Q: What does ML-r²SCAN+rVV10 with HSE06 band edges give for a sulfur-site vacancy in Bi₂Se₂S in R3m, rhombohedral (remark: further charges may be stable)?
A: The transition level above valence band (+1/0) is 1.02 eV.

Q: What does ML-HSE give for substitutional hafnium on the scandium site in scandium nitride (ScN) in Fm3̄m, cubic (remark: further charges may be stable)?
A: The transition level above valence band (+1/0) is 0.90 eV.

Q: What does ML-r²SCAN+rVV10 with HSE06 band edges give for substitutional magnesium on the copper site in barium yttrium copper telluride BaYCuTe₃ in Cmcm, orthorhombic (remark: further charges may be stable)?
A: The transition level above valence band (+1/0) is 1.10 eV.

Task: estimate the ML-r²SCAN with HSE06 band edges result for substitutional fluorine on the oxygen site in BiP₅O₁₄ in Pnma, orthorhombic (remark: further charges may be stable).
Answer: transition level above valence band (+1/0) 4.26 eV